## amorphous C87Hf9Ba4 oxide
ML-r2SCAN+rVV10 results
remark: a learned potential made the glass
gravimetric density: 3.55 g/cm^3

## a-S-Ag-Ge (32 at.% Ag and 28 at.% Ge, balance S)
ML-r2SCAN+rVV10 results
remark: a learned potential made the glass
gravimetric density: 5.41 g/cm^3

## amorphous aluminum silicon niobium oxide (Si/(Al+Si+Nb) = 0.35, Nb/(Al+Si+Nb) = 0.05)
ML-r2SCAN+rVV10 results
remark: a learned potential made the glass
gravimetric density: 2.91 g/cm^3

## Co-B-P-Ga metallic glass (17 at.% B, 16 at.% P and 12 at.% Ga, balance Co)
ML-r2SCAN meta-GGA results
remark: a learned potential made the glass
gravimetric density: 7.52 g/cm^3

## amorphous Ga78Sn17Hf5 oxide
ML-r2SCAN+rVV10 results
remark: a learned potential made the glass
gravimetric density: 5.84 g/cm^3

## amorphous lutetium tantalum hafnium oxide (Ta/(Lu+Ta+Hf) = 0.36, Hf/(Lu+Ta+Hf) = 0.26)
ML-r2SCAN+rVV10 results
remark: a learned potential made the glass
gravimetric density: 8.87 g/cm^3

## amorphous silicon lanthanum calcium oxide (La/(Si+La+Ca) = 0.22, Ca/(Si+La+Ca) = 0.06)
ML-r2SCAN+rVV10 results
remark: a learned potential made the glass
gravimetric density: 3.39 g/cm^3

## amorphous tantalum gallium silicon oxide (Ga/(Ta+Ga+Si) = 0.33, Si/(Ta+Ga+Si) = 0.16)
ML-r2SCAN+rVV10 results
remark: a learned potential made the glass
gravimetric density: 5.96 g/cm^3

## a-SiSrON (28.1 at.% Si, 9.9 at.% Sr, 54 at.% O and 8.1 at.% N)
ML-r2SCAN+rVV10 results
remark: a learned potential made the glass
gravimetric density: 3.05 g/cm^3

## amorphous Ti59W16Ta15Zr10 oxide
ML-r2SCAN+rVV10 results
remark: a learned potential made the glass
gravimetric density: 5.28 g/cm^3

## amorphous Al93La7 oxide
ML-r2SCAN+rVV10 results
remark: a learned potential made the glass
gravimetric density: 3.48 g/cm^3

## amorphous aluminum zirconium silicon oxide (Al0.81Zr0.15Si0.04O1.595)
ML-r2SCAN+rVV10 results
remark: a learned potential made the glass
gravimetric density: 3.57 g/cm^3

## amorphous hafnium tantalum oxide (Hf0.76Ta0.24O2.12)
ML-r2SCAN+rVV10 results
remark: a learned potential made the glass
gravimetric density: 9.14 g/cm^3

## Ga-As metallic glass (15 at.% As, balance Ga)
ML-r2SCAN+rVV10 results
remark: a learned potential made the glass
gravimetric density: 5.61 g/cm^3

## amorphous Zr35Mo27Y19Si19 oxide
ML-r2SCAN+rVV10 results
remark: a learned potential made the glass
gravimetric density: 4.85 g/cm^3

## amorphous niobium aluminum titanium oxide (Al/(Nb+Al+Ti) = 0.44, Ti/(Nb+Al+Ti) = 0.1)
ML-r2SCAN+rVV10 results
remark: a learned potential made the glass
gravimetric density: 4.02 g/cm^3

## amorphous hafnium indium yttrium oxide (In/(Hf+In+Y) = 0.23, Y/(Hf+In+Y) = 0.22)
ML-r2SCAN+rVV10 results
remark: a learned potential made the glass
gravimetric density: 7.98 g/cm^3

## a-AlHfON (35 at.% Al, 8.8 at.% Hf, 28.7 at.% O and 27.6 at.% N)
ML-r2SCAN+rVV10 results
remark: a learned potential made the glass
gravimetric density: 4.87 g/cm^3

## amorphous aluminum tantalum niobium oxide (Ta/(Al+Ta+Nb) = 0.31, Nb/(Al+Ta+Nb) = 0.27)
ML-r2SCAN+rVV10 results
remark: a learned potential made the glass
gravimetric density: 5.19 g/cm^3

## amorphous niobium barium oxide (Ba/(Nb+Ba) = 0.37)
ML-r2SCAN+rVV10 results
remark: a learned potential made the glass
gravimetric density: 4.81 g/cm^3

## Co-Ta-B-Si metallic glass (26 at.% Ta, 24 at.% B and 6 at.% Si, balance Co)
ML-r2SCAN meta-GGA results
remark: a learned potential made the glass
gravimetric density: 11.37 g/cm^3

## amorphous calcium tantalum oxide (Ca0.91Ta0.09O1.135)
ML-r2SCAN+rVV10 results
remark: a learned potential made the glass
gravimetric density: 3.49 g/cm^3

## a-SiCaON (32.1 at.% Si, 10.7 at.% Ca, 21.7 at.% O and 35.5 at.% N)
ML-r2SCAN+rVV10 results
remark: a learned potential made the glass
gravimetric density: 2.89 g/cm^3

## amorphous Nb70Ti30 oxide
ML-r2SCAN+rVV10 results
remark: a learned potential made the glass
gravimetric density: 4.21 g/cm^3

## amorphous aluminum boron titanium tantalum oxide (B/(Al+B+Ti+Ta) = 0.2, Ti/(Al+B+Ti+Ta) = 0.18, Ta/(Al+B+Ti+Ta) = 0.16)
ML-r2SCAN+rVV10 results
remark: a learned potential made the glass
gravimetric density: 4.14 g/cm^3

## amorphous boron silicon yttrium oxide (Si/(B+Si+Y) = 0.33, Y/(B+Si+Y) = 0.16)
ML-r2SCAN+rVV10 results
remark: a learned potential made the glass
gravimetric density: 2.69 g/cm^3

## amorphous Si82Bi18 oxynitride with 67% N
ML-r2SCAN+rVV10 results
remark: a learned potential made the glass
gravimetric density: 4.02 g/cm^3

## amorphous indium silicon tungsten oxide (Si/(In+Si+W) = 0.37, W/(In+Si+W) = 0.07)
ML-r2SCAN+rVV10 results
remark: a learned potential made the glass
gravimetric density: 5.23 g/cm^3

## amorphous Si65Al29B6 oxynitride with 13% N
ML-r2SCAN+rVV10 results
remark: a learned potential made the glass
gravimetric density: 2.49 g/cm^3

## Co-P-C metallic glass (15 at.% P and 9 at.% C, balance Co)
ML-r2SCAN meta-GGA results
remark: a learned potential made the glass
gravimetric density: 8.03 g/cm^3

## amorphous silicon hafnium lanthanum aluminum oxide (Hf/(Si+Hf+La+Al) = 0.29, La/(Si+Hf+La+Al) = 0.24, Al/(Si+Hf+La+Al) = 0.12)
ML-r2SCAN+rVV10 results
remark: a learned potential made the glass
gravimetric density: 5.52 g/cm^3

## amorphous tantalum hafnium zirconium oxide (Hf/(Ta+Hf+Zr) = 0.33, Zr/(Ta+Hf+Zr) = 0.19)
ML-r2SCAN+rVV10 results
remark: a learned potential made the glass
gravimetric density: 7.91 g/cm^3